Ga₄Ag₆Y in P-6m2
functional: ML-r²SCAN
energy width ΔE of the hyperbolic window: 0.00 eV

CaMgSbCl in R-3m, (01-12) surface
functional: ML-r2SCAN+rVV10
estimated surface band gap: 1.5 eV